We used a machine-learned model to estimate what the named method would give for every value below; these are not calculations or measurements. Some random noise has been added.

The ML-predicted DFT-HSE06 result for the E_bind for neutral pair from neutral constituents (energy cost of separating the pair) of substitutional molybdenum on the indium site neighboring substitutional carbon on the phosphorus site in ZB InP is 0.77 eV.
If ML-predicted DFT-HSE06 is used for the platinum-hafnium pair (Pt$_{\mathrm{i}}$–Hf$_{\mathrm{i}}$) in rutile germanium dioxide, the resulting E$_{bind}$ (neutral defects, energy released on pairing) is 0.28 eV.
Note on the selenium–palladium complex (SeS–PdMo) in molybdenite (MoS2) (P63/mmc, hexagonal): binding energy (positive if they attract) (between neutral defects) with ML-predicted DFT-HSE06 is 0.5 eV.
ML-predicted DFT-HSE06 | a C–Li defect pair (C_O–Li_i) in monoclinic Ga2O3 | E_bind (isolated defects minus complex) for neutral pair from neutral constituents | 1.6 eV
Within ML-predicted DFT-HSE06, the binding energy Eb (neutral defects, positive = bound) for the (Ni(i)–Li(i)) defect complex in rutile SnO2 (P4_2/mnm, no. 136) comes to about 0.5 eV.
In the case of 1L-MoS₂ with an empty Mo lattice site sitting right next to Na at a site normally held by Mo, the pairing energy (isolated neutral defects minus neutral pair, positive if bound) from ML-predicted DFT-HSE06 is 1.06 eV.
System: a phosphorus–scandium defect pair ($\mathrm{P_{O}}$–$\mathrm{Sc_{i}}$) in monoclinic gallium sesquioxide; functional: ML-predicted DFT-HSE06; binding energy (neutral pair from neutral constituents, energy released on pairing): about 1.4 eV.
If you need the binding energy (cost of moving the two defects far apart, all species neutral) for the nearest-neighbour pair of the Bi-on-W substitution and a single F adatom in 1L-WS₂, ML-predicted DFT-HSE06 gives about 1.69 eV.
Here the E$_{bind}$ (neutral pair from neutral constituents, > 0 is attractive) for Cu on Al's site next to Fe on Al's site in α-Al2O3 (R-3c) is given by ML-predicted DFT-HSE06 as 0.67 eV.
Note that the ML-predicted DFT-HSE06 pair binding energy for a pair of adjacent defects in 1L-MoTe₂ comprising an adsorbed N atom and an empty Mo lattice site (remark: all defects neutral) is about 1.0 eV.
The ML-predicted DFT-HSE06 number for the binding energy of the complex for neutral defects (energy cost of separating the pair) of an arsenic–lithium defect pair (As_O–Li_Al) in corundum (aluminium oxide) is about 2.8 eV.
With exchange and correlation described by ML-predicted DFT-HSE06, the binding energy of the complex (neutral pair from neutral constituents, > 0 is attractive) for Be on Zn's site next to Sb on Se's site in zinc-blende ZnSe (F-43m) is 0.85 eV.
Note that the ML-predicted DFT-HSE06 E_bind for neutral pair from neutral constituents (energy released on pairing) for the yttrium–molybdenum complex (Y_{Al}–Moᵢ) in theta-alumina is 0.36 eV.
